Properties predicted by machine learning for possibly hypothetical materials (not calculations):

Ti2B3MoIr3Ru (R-3m) by ML-r2SCAN meta-GGA => lowest plasma frequency ω_p 2.30 eV
AlScNiS4 (001) (No. 10) by ML-r2SCAN+rVV10 => mean tensile surface stress (τ_11 + τ_22)/2 0.62 N/m
BaLi2F4 (No. 122) by ML-r2SCAN meta-GGA => binding energy of the electron polaron 243 meV
Ba3CoDy4 (No. 123) by ML-r2SCAN meta-GGA (remark: probably metallic, and in good metals electrons carry most of the heat) => amorphous limit of the lattice thermal conductivity 0.269 W/(m K)